# A fitted model's guesses

Q: What does ML-r²SCAN+rVV10 give for monoclinic PtPd3Te8 [C2/m]?
A: The estimated band gap Eg is 0.00 eV.

Task: estimate the ML-r2SCAN result for the (116) facet of tetragonal Rh2Fe4Y3Si6 [I4/mmm].
Answer: work function 4.03 eV

Task: estimate the ML-r²SCAN+rVV10 with HSE06 band edges result for MgMoN2(0001) (P63/mmc) grown on HfO2(210) (Pca21).
Answer: valence band step from the substrate to the film 4.75 eV

Q: What does ML-HSE06 give for a V_Eu center in monoclinic Hg2Eu3Na2O3F11 [Pc] (remark: further charges may be stable)?
A: The charge-state transition level (0/1-) referenced to the VBM is 1.09 eV.

Task: estimate the ML-r²SCAN+rVV10 result for melt-quenched amorphous Ta–Ba–Al–O (21.9 at.% Ta, 6.9 at.% Ba, 3.9 at.% Al and 67.4 at.% O) (remark: a learned potential made the glass).
Answer: E-modulus 76 GPa

Q: What does ML-HSE06 give for hexagonal NbLiSeS [P63mc]?
A: The clamped-ion dielectric permittivity ε(∞) is 11.5.

Task: estimate the ML-r2SCAN result for a neutral V_Ru center in tetragonal Ru5B3 [I4/mcm] (ruthenium-rich environment).
Answer: E_f 1.48 eV

Task: estimate the ML-r²SCAN+rVV10 with HSE06 band edges result for TmNiSb(110) (F-43m) grown on C(110) (Fd-3m) (remark: 4f levels left out).
Answer: valence band step from the substrate to the film 0.90 eV

Q: What does ML-r2SCAN give for orthorhombic Pt7SnEu7Yb2C14 [Pmm2]?
A: The estimated band gap Eg is 0.00 eV.

Task: estimate the ML-r²SCAN+rVV10 result for the LaInO3(001)/Mo(110) interface (remark: this method failed a lab check).
Answer: ideal work of separation (W_sep) 2.78 J m-2

Q: What does ML-r2SCAN give for Zr2Ru5GeB2 [P4/mbm] (remark: without LO-TO splitting)?
A: The highest Γ-point phonon frequency is 527 1/cm.

Q: What does ML-r2SCAN give for Y3HgO [Imma]?
A: The bulk modulus B is 89 GPa.

Task: estimate the ML-r²SCAN with hybrid band edges result for the Er2Si2O7/GaAs insulator-semiconductor interface (remark: a learned potential made the glass; this method failed a lab check; 4f levels left out).
Answer: conduction-band offset ΔEc (insulator relative to the semiconductor) 2.78 eV

Q: What does ML-r2SCAN give for triclinic Sn2ScLiF12 [P-1]?
A: The G-modulus is 24.8 GPa.

Q: What does an ML model of a dielectric-dependent hybrid + SOC give for the β-(AlxGa1−x)2O3 (x = 0.75)/β-AlxIn1−xGaO3 (x = 0.75) interface, (−201) orientation, at the in-plane lattice constant of β-Ga2O3 (remark: this method failed a lab check)?
A: The valence band step from the second layer to the first layer is -0.42 eV.

Q: What does ML-r²SCAN+rVV10 with HSE06 band edges give for monolayer TiS3 in contact with TaSe2 (remark: this method failed a lab check)?
A: The ΦBn is 0.79 eV.

Q: What does ML-r²SCAN+rVV10 with HSE06 band edges give for monolayer PdS2 on VS2 (remark: this method failed a lab check)?
A: The ΦBn is 1.44 eV.

Q: What does ML-r2SCAN give for BS [P2/m] (temperature: 300)?
A: The isotopically pure average lattice thermal conductivity at room temperature (r2SCAN, BTE) is 109 W/m-K.

Task: estimate the ML-r²SCAN+rVV10 result for a neutral Tl vacancy in RbTlH4 [I4mm] (Tl-rich).
Answer: E_f 0.79 eV

Q: What does ML-r2SCAN give for La2V2Ge3 [C2/m]?
A: The G-modulus is 50 GPa.

Q: What does ML-r2SCAN give for tetragonal Sn3Hf4GaTe4 [P-42m]?
A: The ρ(300 K) is 24.7 μΩ·cm.

Task: estimate the ML-HSE06 result for a Mg_i center in rhombohedral AlF3 [R-3c] (remark: further charges may be stable).
Answer: charge-state transition level (1+/0) referenced to the VBM 8.52 eV

Task: estimate the ML-r²SCAN+rVV10 result for Fm-3m LiI(110) on P-4m2 Ga2AsP(100) [zincblende (110)] (remark: this method failed a lab check).
Answer: separation work 0.60 J m-2

Q: What does ML-r2SCAN give for xenotime-type LaPO4?
A: The r2SCAN high-frequency relative permittivity is 3.14.

Task: estimate the ML-r²SCAN with HSE06 band edges result for the AlSb(110)/TiPt3 interface (remark: this method failed a lab check).
Answer: ΦBn 1.01 eV

Task: estimate the ML-r2SCAN result for copper containing dissolved arsenic at 400 kelvin.
Answer: grain boundary segregation free energy -0.64 eV

Q: What does ML-r²SCAN with HSE06 band edges give for a Br_O center in tetragonal WSrO4 [I41/a] (remark: further charges may be stable)?
A: The charge-state transition level (0/1-) referenced to the VBM is 5.22 eV.

Q: What does ML-r2SCAN give for a neutral V_Co center in cubic Sc2Co2O7 [Fd-3m] (cobalt-rich environment)?
A: The E_f is 6.80 eV.

Q: What does ML-r²SCAN+rVV10 give for triclinic C11H16IN3O6S2 [P-1]?
A: The hole effective mass mh* is 9.8 m_0.

Q: What does ML-r²SCAN with HSE06 band edges give for a Fe_Mg center in alpha-PbO2-type MgF2 (remark: further charges may be stable)?
A: The charge-state transition level (1+/0) referenced to the VBM is 4.85 eV.

Task: estimate the ML-r2SCAN result for melt-quenched amorphous WHfB (atomic ratio W:Hf:B = 43:6:51) (remark: a learned potential made the glass).
Answer: ΔEf -0.07 eV/atom

Q: What does ML-r²SCAN+rVV10 give for bilayer Ga2Ge2O5(OH)4 (space group 1) (remark: this method failed a lab check)?
A: The interfacial work of separation is 0.418 J m-2.